Compound & Symmetry & Functional & net magnetization [Bohr magnetons per atom] \\
\hline
La6ReO10 & P1 & ML-r2SCAN+rVV10 & 0.001 \\